Approximate values: calculated results with some random noise added.

Property: work of separation (WoS); system: Cu₂CdGeSe₄(001) (I4̄2m)/CdS(100) (F4̄3m); approximate r²SCAN+rVV10 value: about 0.6 J/m².
The approximate r²SCAN+rVV10 functional places the work of separation (WoS) for CaGa₄O₇(201̄) (C2/c)/GeSe(100) (Pnma) at about 0.0 J/m².
In approximate r²SCAN+rVV10, the interfacial cleavage energy associated with a film of W(110) on Ti-terminated Ti₃SiC₂(0001) is 5.50 J/m².
For reference, the approximate r²SCAN+rVV10 work of separation (WoS) for YSi₂(001) (I4₁/amd)/TiRe(100) (Pm3̄m) is 5.53 J/m².
For Cu(111) (Fm3̄m)/LiTaO₃(112̄0) (R3c) (remark: this method failed a lab check: work of separation), the approximate r²SCAN+rVV10 work of separation (WoS) is 1.2 J/m².
Going by approximate r²SCAN+rVV10, the work of separation (WoS) for PtCoO₂(0001) (R3̄m)/Al₂O₃(0001) (R3̄c) (remark: this method failed a lab check: work of separation) should be about 2.1 J/m².
We report the approximate r²SCAN+rVV10 work of separation (WoS) for F-43m InSb(100) on R-3m CuAlO2(01-12) as 0.63 J/m².
For K₂Pt(110) (Fm3̄m)/Y₂MoO₆(010) (C2/c), we find the approximate r²SCAN+rVV10 work of separation (WoS) to be about 0.9 J/m².
Going by approximate r²SCAN+rVV10, the work of separation (WoS) for TiAlN₂(001) (P4/mmm) [rock salt (100)]/Ti₃B₄(001) (Immm) should be about 2.22 J/m².
With exchange and correlation described by approximate r²SCAN+rVV10, the work of separation (WoS) for CrB₄(101) (Pnnm)/Co₂FeAl(100) (Fm3̄m) is about 4.56 J/m².
Entry for Cmc21 Ca3Ti2O7(100) on Cmc21 Bi2GeO5(100): approximate r²SCAN+rVV10 work of separation (WoS) = 1.96 J/m².
Entry for RuO₂(100) (P4₂/mnm)/MoTe₂(001) (P2₁/m): approximate r²SCAN+rVV10 work of separation (WoS) = about 0.5 J/m².
